Surrogate-model predictions

## ZrTe2(0001) deposited on Ag2F(10-10)
surrogate r2SCAN+rVV10 results
work of separation: 0.7 J/m2

## Ba3SnO(111) deposited on Si(111)
surrogate r2SCAN+rVV10 results
remark: this method failed a lab check: work of separation
work of separation: 2.3 J/m2